These calculated values have been blurred a little, so none is exact

approximate DFT-HSE06 gives the B(N)–C(N) center in hexagonal BN (remark: B_N–C_N(+3) may not be converged; B_N(+1) may not be converged) a pair binding energy for B(N)⁺¹ + C(N)⁺¹ + h⁺ -> (B(N)-C(N))⁺³ (energy released on pairing) of 2.04 eV.
approximate DFT-HSE06 predicts that the Al(Hf)–Al(Hf) center in monoclinic HfO₂ (P2₁/c, No. 14) (remark: the host may rearrange around Al_Hf–Al_Hf(+2); a lower state of Al_Hf–Al_Hf(+2) may be missing) has a transition level ε(0/+2) measured from the VBM of 0.88 eV.
approximate DFT-HSE06 gives the V(C)–Hᵢ center in zinc-blende SiC (remark: the atom fills the vacancy) a transition level ε(+1/+3) measured from the VBM of 0.47 eV.